Learned estimates of DFT results (not first-principles results).

ML-HSE06 + spin-orbit coupling run on InP₀.₄₃₇₅As₀.₅₆₂₅/Ga₀.₃₇₅In₀.₆₂₅As interface, (001) orientation, at the in-plane lattice constant of GaSb (remark: this method failed a lab check) finished: Ec(In₀.₆₂₅Ga₀.₃₇₅As) - Ec(InAs₀.₅₆₂₅P₀.₄₃₇₅) = -0.2 eV
ML-HSE06 + spin-orbit coupling run on In0.875Ga0.125As0.375P0.625/InP on In0.875Al0.125As(001) (remark: this method failed a lab check) finished: Ec(InP) - Ec(In₀.₈₇₅Ga₀.₁₂₅As₀.₃₇₅P₀.₆₂₅) = 0.2 eV
ML-HSE06 + spin-orbit coupling run on Hg0.0625Cd0.9375S/GaAs0.625Sb0.375 on InP(001) (remark: this method failed a lab check) finished: Ec(GaAs₀.₆₂₅Sb₀.₃₇₅) - Ec(Hg₀.₀₆₂₅Cd₀.₉₃₇₅S) = 0.4 eV
ML-HSE06 + spin-orbit coupling run on Al0.3125Ga0.6875As/In0.3125Ga0.6875P on GaAs(110) (remark: this method failed a lab check) finished: Ec(In₀.₃₁₂₅Ga₀.₆₈₇₅P) - Ec(Al₀.₃₁₂₅Ga₀.₆₈₇₅As) = 0.0 eV
ML-HSE06 + spin-orbit coupling run on In₀.₃₁₂₅Ga₀.₆₈₇₅As₀.₇₅Sb₀.₂₅/InP₀.₃₁₂₅As₀.₆₈₇₅ interface, (001) orientation, at the in-plane lattice constant of InP (remark: this method failed a lab check) finished: Ec(InAs₀.₆₈₇₅P₀.₃₁₂₅) - Ec(In₀.₃₁₂₅Ga₀.₆₈₇₅As₀.₇₅Sb₀.₂₅) = -0.2 eV
ML-HSE06 + spin-orbit coupling run on GaAs/Cd0.3125Mg0.6875S on GaAs0.9375Sb0.0625(001) (remark: this method failed a lab check) finished: Ec(Cd₀.₃₁₂₅Mg₀.₆₈₇₅S) - Ec(GaAs) = 0.1 eV
ML-HSE06 + spin-orbit coupling run on CdSe₀.₅₆₂₅S₀.₄₃₇₅/Ga₀.₃₁₂₅Al₀.₆₈₇₅Sb interface, (001) orientation, at the in-plane lattice constant of GaSb (remark: this method failed a lab check) finished: Ec(Al₀.₆₈₇₅Ga₀.₃₁₂₅Sb) - Ec(CdS₀.₄₃₇₅Se₀.₅₆₂₅) = 1.2 eV
ML-HSE06 + spin-orbit coupling run on Al₀.₂₅In₀.₇₅P/In₀.₉₃₇₅Al₀.₀₆₂₅As₀.₄₃₇₅P₀.₅₆₂₅ interface, (001) orientation, at the in-plane lattice constant of InP (remark: this method failed a lab check) finished: Ec(In₀.₉₃₇₅Al₀.₀₆₂₅As₀.₄₃₇₅P₀.₅₆₂₅) - Ec(In₀.₇₅Al₀.₂₅P) = -0.5 eV
ML-HSE06 + spin-orbit coupling run on InSb₀.₀₆₂₅As₀.₉₃₇₅/Zn₀.₁₈₇₅Mg₀.₈₁₂₅Se₀.₇₅Te₀.₂₅ interface, (110) orientation, at the in-plane lattice constant of In₀.₃₁₂₅Ga₀.₆₈₇₅As (remark: this method failed a lab check) finished: Ec(Zn₀.₁₈₇₅Mg₀.₈₁₂₅Se₀.₇₅Te₀.₂₅) - Ec(InAs₀.₉₃₇₅Sb₀.₀₆₂₅) = 1.0 eV
ML-HSE06 + spin-orbit coupling run on Ga₀.₅₆₂₅In₀.₄₃₇₅Sb/Al₀.₇₅In₀.₂₅As interface, (001) orientation, at the in-plane lattice constant of GaSb (remark: this method failed a lab check) finished: Ec(In₀.₂₅Al₀.₇₅As) - Ec(In₀.₄₃₇₅Ga₀.₅₆₂₅Sb) = 0.1 eV
ML-HSE06 + spin-orbit coupling run on In₀.₁₈₇₅Al₀.₀₆₂₅Ga₀.₇₅As/ZnS₀.₆₂₅Se₀.₁₂₅Te₀.₂₅ interface, (001) orientation, at the in-plane lattice constant of Al₀.₀₆₂₅Ga₀.₉₃₇₅As₀.₄₃₇₅P₀.₅₆₂₅ (remark: this method failed a lab check) finished: Ec(ZnS₀.₆₂₅Se₀.₁₂₅Te₀.₂₅) - Ec(In₀.₁₈₇₅Al₀.₀₆₂₅Ga₀.₇₅As) = 0.3 eV
ML-HSE06 + spin-orbit coupling run on In₀.₄₃₇₅Ga₀.₅₆₂₅As₀.₈₁₂₅P₀.₁₈₇₅/GaP₀.₁₂₅As₀.₈₇₅ interface, (001) orientation, at the in-plane lattice constant of In₀.₂₅Al₀.₇₅As (remark: this method failed a lab check) finished: Ec(GaAs₀.₈₇₅P₀.₁₂₅) - Ec(In₀.₄₃₇₅Ga₀.₅₆₂₅As₀.₈₁₂₅P₀.₁₈₇₅) = 0.2 eV